Surrogate-model predictions

compound  symmetry  case  functional  remark  result
HfSiO4  I41/amd  La on Si's site next to Sn on Hf's site  ML-predicted HSE06  shallow levels aren't counted  (-2/-1) level relative to the valence band maximum 5.94 eV
diamond (C)  -  H_i-Cl_C pair  surrogate HSE06  -  association energy for neutral defects (positive means attraction) 3.66 eV
monoclinic HfO2  P21/c  interstitial Co next to interstitial Hf  ML-predicted HSE06  -  association energy for neutral defects (positive means attraction) 0.9 eV
Si  No. 227  vacancy-mediated As diffusion on the Si sublattice, diamond-cubic, singly positive  estimated r2SCAN  -  migration barrier 1.29 eV
alpha-quartz SiO2  P3221  Ca on Si's site next to N on O's site  estimated HSE06  -  association energy for Ca_Si• + N_O• ⇌ (Ca_Si–N_O)•• (positive means attraction) 3.93 eV
Al2O3  No. 12  vacancy-mediated P diffusion on the O sublattice, θ-phase, singly negative  ML-estimated r2SCAN  -  migration barrier 4.38 eV
ZnO  P63mc  N migration by the vacancy mechanism, wurtzite, on O's site, paired with a vacancy of O, charge -1  ML-predicted r2SCAN  -  migration barrier 2.71 eV
diamond-cubic Ge  -  Zn_Ge-Zn_Ge pair  ML-estimated HSE06  -  association energy for neutral defects (positive means attraction) -0.11 eV